Estimates for ideal, clean interfaces

## Cmcm VB(111) on Pm-3m CoGa(110)
ML-estimated r²SCAN+rVV10 results
work of separation: 3.8 J m⁻²

## Pm-3m TbHg(110) on Pm-3m YZn(110)
ML-estimated r²SCAN+rVV10 results
work of separation: 2.5 J m⁻²

## HoRh(110) [Pm-3m]/HfSe3(001) [P2_1/m] interface
ML-estimated r²SCAN+rVV10 results
remark: this method failed a lab check: work of separation
work of separation: 1.8 J m⁻²

## TmOI(001) [P4/nmm]/SrCuAs(10-10) [P6_3/mmc] interface
ML-estimated r²SCAN+rVV10 results
work of separation: 0.5 J m⁻²

## ZrGeTe4(010) [Cmc2_1]/Si(110) [Fd-3m] interface
ML-estimated r²SCAN+rVV10 results
work of separation: 0.8 J m⁻²

## Nb(110) deposited on B-terminated YB2(0001)
ML-estimated r²SCAN+rVV10 results
remark: this method has passed no lab check, and failed one on pairs that react
work of separation: 6.4 J m⁻²

## VH2(110) [Fm-3m]/RbTmS2(10-14) [R-3m] interface
ML-estimated r²SCAN+rVV10 results
remark: this method failed a lab check: work of separation
work of separation: 1.3 J m⁻²

## VNi3(101) [I4/mmm]/HfN(100) [Fm-3m] interface
ML-estimated r²SCAN+rVV10 results
work of separation: 3.6 J m⁻²